Estimated by a model fitted to DFT

Cu3Al(100) [Pmmn] deposited on LiZnN(110) [F-43m] | ML-r2SCAN+rVV10 (remark: this method failed a lab check: work of separation) | work of interfacial separation: 1.9 J m-2
P-3m1 PtTe2(0001) on P21/m Pt6Si5(001) | ML-r2SCAN+rVV10 | work of interfacial separation: 1.4 J m-2
NiTe2(0001) [P-3m1] deposited on SnS(100) [Pnma] | ML-r2SCAN+rVV10 (remark: this method failed a lab check: work of separation) | work of interfacial separation: 0.4 J m-2
LaPb3(100) [Pm-3m] deposited on Y2C3(110) [I-43d] | ML-r2SCAN+rVV10 | work of interfacial separation: 1.8 J m-2
TiAl(001) [P4/mmm] deposited on Ta2C(0001) [P-3m1] | ML-r2SCAN+rVV10 | work of interfacial separation: 5.4 J m-2
Nb3Ge(100) [Pm-3n] deposited on W(110) [Im-3m] | ML-r2SCAN+rVV10 | work of interfacial separation: 4.6 J m-2
Imm2 Cu2SnTe3(010) on I-42d CuGaSe2(101) | ML-r2SCAN+rVV10 (remark: this method failed a lab check: work of separation) | work of interfacial separation: 0.6 J m-2
Ca3WO6(001) [P21/c] deposited on AgAlS2(101) [I-42d] | ML-r2SCAN+rVV10 | work of interfacial separation: 1.3 J m-2
Fm-3m K2O(111) on F-43m BeTe(111)B | ML-r2SCAN+rVV10 | work of interfacial separation: 1.3 J m-2
HfTe3(001) [P21/m] deposited on PtSb(10-10) [P63/mmc] | ML-r2SCAN+rVV10 | work of interfacial separation: 0.4 J m-2
ZrC(100) [Fm-3m] deposited on Mo3Al2C(100) [P4132] | ML-r2SCAN+rVV10 | work of interfacial separation: 3.3 J m-2
LiZn(111) [Fd-3m] deposited on GeO2(100) [P42/mnm] | ML-r2SCAN+rVV10 (remark: this method failed a lab check: work of separation) | work of interfacial separation: 1.2 J m-2
Hf2Te(001) [C2/m] deposited on TiAl3(001) [I4/mmm] | ML-r2SCAN+rVV10 | work of interfacial separation: 2 J m-2
TiAl3(112) [I4/mmm] deposited on Au(100) [Fm-3m] | ML-r2SCAN+rVV10 | work of interfacial separation: 3.1 J m-2
La(111) on CeO2(110) (fluorite structure) | ML-r2SCAN+rVV10 (remark: this method failed a lab check: a work of adhesion's change between two substrates) | work of separation (WoS): 2.6 J m-2
LaSe(100) [Fm-3m] deposited on LaGa2(10-12) [P6/mmm] | ML-r2SCAN+rVV10 | work of interfacial separation: 1.4 J m-2
Fm-3m YPo(100) on I4/mmm Sr4As2O(001) | ML-r2SCAN+rVV10 (remark: this method failed a lab check: work of separation) | work of interfacial separation: 0.3 J m-2
P63/mcm Zr5Si3(10-10) on P-3m1 Co2AlSi2(01-11) | ML-r2SCAN+rVV10 | work of interfacial separation: 3.4 J m-2
interface between In(101) and wurtzite-type AlN(11−20) | ML-r2SCAN+rVV10 (remark: this method failed its lab check) | work of separation (WoS): 1.1 J m-2
Sn(101) [I41/amd] deposited on LaRh(001) [Cmcm] | ML-r2SCAN+rVV10 | work of interfacial separation: 2.2 J m-2
Y2Si2O7(110) [C2/m] deposited on Cu3TaSe4(110) [P-43m] | ML-r2SCAN+rVV10 | work of interfacial separation: 0.6 J m-2
Pd(100) [Fm-3m] deposited on Ru(10-11) [P63/mmc] | ML-r2SCAN+rVV10 | work of interfacial separation: 4.7 J m-2
K(111) [Im-3m] deposited on W(110) [Im-3m] | ML-r2SCAN+rVV10 | work of interfacial separation: 1.2 J m-2
Fm-3m Co(111) on P-31c Ti3O(0001) | ML-r2SCAN+rVV10 | work of interfacial separation: 5.3 J m-2